Estimated by a model fitted to DFT

Q: What does estimated r2SCAN+rVV10 give for Cmcm CrB(010) on Fd-3m ZnGa2O4(100) (remark: this method failed a lab check: work of separation)?
A: The work of separation (WoS) is 2.96 J/m^2.

Q: What does estimated r2SCAN+rVV10 give for rhombohedral NaScO$_{2}$(0001) with an ilmenite-type CaSnO$_{3}$(0001) overlayer?
A: The work of separation (WoS) is 1.93 J/m^2.

Q: What does estimated r2SCAN+rVV10 give for hexagonal WC(10-11) with an orthorhombic HfSi(110) overlayer?
A: The work of separation (WoS) is 3.6 J/m^2.

Task: estimate the estimated r2SCAN+rVV10 result for cubic TiCoSb(100) with an orthorhombic Pb$_{2}$OClF(010) overlayer.
Answer: work of separation (WoS) 1 J/m^2